Machine-learning estimates, not calculations

compound & functional & remark & work of separation W_sep [J m⁻²] \\
\hline
TiH2(112) (I4/mmm)/CdSe(110) (F-43m) & estimated r2SCAN+rVV10 & this method failed a lab check: work of separation & 1.17 \\
P63/mmc V2AlC(10-10) on Pnma PtSi(101) & estimated r2SCAN+rVV10 & - & 2.22 \\
Be(0001) (P6_3/mmc)/InGaN2(100) (Pmc2_1) [wurtzite (11-20)] & estimated r2SCAN+rVV10 & this method failed a lab check: work of separation & 2.17 \\
NbIr3(110) (Pm-3m)/Hf2Te(001) (C2/m) & estimated r2SCAN+rVV10 & - & 3.3 \\
ScSe(100) (Fm-3m)/DyNiSb(100) (F-43m) & estimated r2SCAN+rVV10 & this method failed a lab check: work of separation & 1.48 \\
CoSn2(101) (I4/mcm)/TeO3(01-12) (R-3c) & estimated r2SCAN+rVV10 & this method failed a lab check: work of separation & 2.49 \\
Ir2P(110) (Fm-3m)/AuZn(110) (Pm-3m) & estimated r2SCAN+rVV10 & - & 2.89 \\
ZrO2-terminated BaZrO3(001) (cubic perovskite type)–Mg(0001) interface & estimated r2SCAN+rVV10 & this method failed a lab check: a work of adhesion's change between two substrates & 0.71 \\
LiCl(100) (Fm-3m)/ScN(100) (Fm-3m) & estimated r2SCAN+rVV10 & - & 0.43 \\
BaNbO3(100) (Pm-3m)/LuMg(100) (Pm-3m) & estimated r2SCAN+rVV10 & - & 2.58 \\
V8N(110) (P4_2/mnm)/Li3TaO4(001) (C2/c) & estimated r2SCAN+rVV10 & this method failed a lab check: work of separation & 2.57 \\
BaMgF4(010) (Cmc2_1)/ThCl4(101) (I4_1/amd) & estimated r2SCAN+rVV10 & - & 0.41 \\